Values estimated by a neural network for possibly hypothetical materials:

formula & theory & remark & electron barrier [eV] \\
\hline
NbS2/single-layer PtS2 junction & ML-r²SCAN+rVV10 with HSE06 band edges & this method failed a lab check & 1.8 \\